Surrogate-model predictions for known or invented materials:

When the Bi_Mg + Mg_Bi antisite pair in orthorhombic bismuth magnesium oxide BiMg$_{3}$O$_{5}$ (No. 58) (charge: 0) is calculated with ML-r2SCAN, the formation energy of a pair of neighbouring anti-site defects is 1.68 eV.

We ran ML-HSE06 on monoclinic RaPb$_{2}$(CO$_{3}$)$_{2}$F$_{2}$ (No. 14) and found that its estimated band-gap energy is 5.22 eV.

When orthorhombic HfGeMn (No. 74) is calculated with ML-r2SCAN, the bulk modulus K is 117 GPa.

We ran ML-r2SCAN+D3 on GeSiAsSeS glass (atomic ratio Ge:Si:As:Se:S = 14:22:6:31:27) (remark: a learned potential made the glass) and found that its estimated bandgap energy with band tails omitted is 2.11 eV.

When tetragonal copper cadmium aluminum sulfide CuCd$_{2}$AlS$_{4}$ (No. 82) is calculated with ML-r2SCAN+rVV10, the G is 24.2 GPa.

We ran ML-r2SCAN on the (210) face of orthorhombic Sm(SO$_{3}$)Cl (No. 62) (from the bulk band edges) (remark: 4f levels left out) and found that its ionization potential is 7.70 eV.

When the (010) surface of B2Si2O7 (P21/c) is calculated with ML-r2SCAN, the surface energy σ is 0.63 J/m2.

We ran ML-r2SCAN on ScTaCuAu (P4mm) and found that its bare plasma frequency ω$_{pl}$ is 4.31 eV.

We ran ML-HSE06 on Na2Zn4GeP2O12 (P-42c) and found that its estimated band-gap energy is 4.90 eV.

When La3Ni on amorphous Al2O3 with 4.5 O/nm² between them is calculated with ML-r2SCAN (remark: a learned potential made the glass; this method failed a lab check), the WF_eff is 3.17 eV.

We ran ML-r2SCAN with HSE06's shift on Zr$_{18}$Ge$_{7.7}$Ti$_{7.7}$O$_{66.7}$ glass (remark: a learned potential made the glass; this method failed a lab check) and found that its estimated Tauc band gap is 4.48 eV.

When RbTmO$_{2}$(0001) (R$\bar{3}$m) deposited on gallium arsenide (100) (F$\bar{4}$3m), coincidence cell 2 is calculated with ML-r2SCAN+rVV10 with HSE06 band edges (remark: 4f levels left out), the barrier height for holes going from RbTmO$_{2}$ to GaAs is 0.36 eV.

We ran ML-r2SCAN+rVV10 on CuSbAs2 (I-42d) and found that its estimated band-gap energy is 0.00 eV.

When a neutral vacant Zn site (Va$_{Zn}$) in trigonal platinum zinc boride Pt$_{9}$Zn$_{3}$B (No. 164) (Zn-rich) is calculated with ML-r2SCAN, the formation enthalpy is 2.09 eV.

We ran ML-r2SCAN+rVV10 on monoclinic Cs$_{7}$HPt$_{2}$I$_{2}$Cl$_{12}$ (No. 10) and found that its valence-band hole effective mass is 5.3 mₑ.

We ran ML-r2SCAN on the (112) face of tetragonal LiSr$_{2}$GaAs$_{2}$Cl$_{2}$ (No. 115) and found that its ionization potential is 4.19 eV.

We ran ML-r2SCAN on Ba3CaMgSnO12 (P21/c) and found that its optical dielectric constant is 3.38.

When the (20$\bar{1}$) face of monoclinic barium aluminum oxide Ba$_{4}$Al$_{6}$O$_{13}$ (No. 5) is calculated with ML-r2SCAN, the ionization potential is 4.54 eV.

When diyttrium carbide (0001) (R$\bar{3}$m) on top of niobium pentoxide (100) (C2/c) is calculated with ML-r2SCAN+rVV10 with HSE06 band edges (remark: this method failed a lab check), the Schottky barrier height for electrons is 0.25 eV.

When TiNb2AuN (P4/mmm) is calculated with ML-r2SCAN, the bare plasma frequency ω$_{pl}$ is 3.01 eV.

When Fe vacancy in AgZnFeSbTe4 (I-4) (in the growth that favours it most) is calculated with ML-r2SCAN+rVV10 with HSE06 band edges (remark: further charges may be stable), the defect formation enthalpy with the Fermi energy at midgap is 0.14 eV.

We ran ML-r2SCAN with HSE06 band edges on Si on the Al site (Si$_{Al}$) in orthorhombic calcium aluminum phosphide Ca$_{3}$AlP$_{3}$ (No. 62) (remark: further charges may be stable) and found that its (0/+) level relative to the valence band maximum is 1.49 eV.

We ran ML-r2SCAN, quasi-harmonic to first order on monoclinic CsScCl$_{2}$F$_{2}$ (No. 9) and found that its mean linear thermal expansion coefficient at room temperature from r2SCAN is 27.3 ppm/K.

When orthorhombic cobalt manganese selenide Co$_{3}$MnSe$_{4}$ (No. 31) is calculated with ML-r2SCAN+rVV10, the bulk modulus K is 43.8 GPa.

When vanadium dihydride (111) (Fm$\bar{3}$m) on top of zinc monoantimonide (001) (Pbca) is calculated with ML-r2SCAN+rVV10 with HSE06 band edges (remark: this method failed a lab check), the Schottky barrier height for electrons is 0.46 eV.

When trigonal Sr$_{5}$Mg$_{3}$Ti$_{3}$Ag$_{3}$Pd$_{4}$ (No. 156) is calculated with ML-r2SCAN, the bulk modulus K is 46.9 GPa.

We ran ML-r2SCAN+rVV10 on sodium sulfide (111) (Fm$\bar{3}$m) with a cobalt distannide (100) (I4/mcm) overlayer (remark: this method failed a lab check) and found that its work of separation is 0.43 J/m2.

When Zr on the Y site (Zr$_{Y}$) in cubic yttrium aluminum oxide Y$_{3}$Al$_{5}$O$_{12}$ (No. 230) is calculated with ML-r2SCAN with HSE06 band edges (remark: further charges may be stable), the (-/0) level relative to the valence band maximum is 6.24 eV.

When triclinic C$_{18}$H$_{14}$N$_{4}$O$_{2}$ (No. 2) is calculated with ML-HSE06, the estimated band-gap energy is 3.19 eV.

When hexagonal Zr$_{4}$InB$_{4}$Rh$_{3}$W (No. 187) is calculated with ML-PBEsol, the G is 94 GPa.

We ran ML-HSE06 + spin-orbit coupling on the In$_{0.75}$Ga$_{0.25}$As–Al$_{0.875}$Ga$_{0.125}$As$_{0.1875}$Sb$_{0.8125}$ heterointerface on In$_{0.5625}$Al$_{0.4375}$P(001) (remark: this method failed a lab check) and found that its barrier height for electrons going from In$_{0.75}$Ga$_{0.25}$As to Al$_{0.875}$Ga$_{0.125}$As$_{0.1875}$Sb$_{0.8125}$ is 0.68 eV.

When triclinic potassium iron tin selenide KFe$_{2}$SnSe$_{4}$ (No. 2) is calculated with ML-r2SCAN+rVV10, the r2SCAN-BTE orientationally averaged lattice thermal conductivity at room temperature in the isotopically pure limit is 0.71 W/(m K).